# Neural-network predictions for known or invented materials

Crystal & Symmetry & Case & Functional & Migration energy [eV] \\
\hline
Y6WO12 & R-3 & oxygen vacancy diffusion, ion charge: -2, path: the easiest & ML-r²SCAN on a learned potential's paths & 1.07 \\
Li4NiWO6 & C2 & W migration by the interstitial mechanism, charge: 2, path: the easiest & ML-r²SCAN+U on a learned potential's paths & 1.51 \\
zinc cyanamide & R-3m & zinc hopping between interstitial positions, ion charge: 2, path: the easiest & ML-r²SCAN on a learned potential's paths & 0.38 \\
FeIr & P4/mmm & iridium vacancy diffusion, path: the easiest & ML-r²SCAN on a learned potential's paths & 2.41 \\
Na3Sc2RhO6 & C2/m & oxygen vacancy diffusion, ion charge: 1, path: the easiest & ML-r²SCAN on a learned potential's paths & 1.49 \\
Cu2RaSiS4 & Pmn21 & copper vacancy diffusion, ion charge: 1, path: the easiest & ML-r²SCAN on a learned potential's paths & 0.74 \\
MgCd4CuTe3S3 & P21/c & Mg migration by the vacancy mechanism, charge: 2, path: the easiest & ML-r²SCAN on a learned potential's paths & 1.12 \\
InBiSe3 & Pnma & Se migration by the vacancy mechanism, charge: -2, path: the easiest & ML-r²SCAN+rVV10 on a learned potential's paths & 0.86 \\
Y8Nb3Se18 & Pmna & Se migration by the vacancy mechanism, path: the easiest & ML-r²SCAN on a learned potential's paths & 0.93 \\
Er2MnC4 & P-1 & carbon hopping between interstitial positions, path: the easiest & ML-r²SCAN on a learned potential's paths & 0.83 \\
NaBa2Cu3S5 & C2/m & Ba migration by the vacancy mechanism, charge: 3, path: the easiest & ML-HSE06 on a learned potential's paths & 1.10 \\
CaP2 & C2/c & calcium vacancy diffusion, ion charge: 2, path: the easiest & ML-r²SCAN on a learned potential's paths & 1.04 \\
CaTiAu2Sn2 & I-42d & gold hopping between interstitial positions, path: the easiest & ML-r²SCAN on a learned potential's paths & 0.61 \\
La3BaAlS7 & P1 & barium vacancy diffusion, ion charge: 2, path: the easiest & ML-r²SCAN on a learned potential's paths & 1.53 \\
AlSi2C2N & Pmn21 & Al migration by the vacancy mechanism, charge: 2, path: the easiest & ML-HSE06 on a learned potential's paths & 2.25 \\
CrGeNbO6 & P42nm & germanium vacancy diffusion, ion charge: 2, path: the easiest & ML-HSE06 on a learned potential's paths & 2.37 \\
yttrium tantalate & C2/c & oxygen vacancy diffusion, ion charge: -2, path: the easiest & ML-HSE06 on a learned potential's paths & 0.73 \\
cadmium selenide & F-43m & cadmium vacancy diffusion, ion charge: 2, path: the easiest & ML-HSE06 on a learned potential's paths & 0.89 \\
Cu3Sn & Pmmn & copper hopping between interstitial positions, path: the easiest & ML-r²SCAN on a learned potential's paths & 0.07 \\
indium(III) antimonide & F-43m & indium vacancy diffusion, ion charge: 3, path: the easiest & ML-r²SCAN+rVV10 on a learned potential's paths & 1.34 \\
Nd3CuSnS7 & P63 & copper hopping between interstitial positions, ion charge: 1, path: the easiest & ML-HSE06 on a learned potential's paths & 0.34 \\
LaZr5 & P6/mmm & zirconium hopping between interstitial positions, path: the easiest & ML-r²SCAN on a learned potential's paths & 0.37 \\
K2LiNpS4 & P2/m & neptunium vacancy diffusion, ion charge: 2, path: the easiest & ML-r²SCAN+rVV10 on a learned potential's paths & 1.61 \\
Ca2Ti6O13 & C2/m & calcium hopping between interstitial positions, ion charge: 2, path: the easiest & ML-HSE06 on a learned potential's paths & 1.69 \\